Surrogate-model predictions.

We ran ML-r2SCAN+rVV10 with HSE06 band edges on a F substitutional on S (F$_{S}$) in AgSbS$_{2}$ (space group R$\bar{3}$) (in the growth limit that most favours this defect) (remark: further charges may be stable) and found that its formation energy with the Fermi level at midgap is 0.88 eV.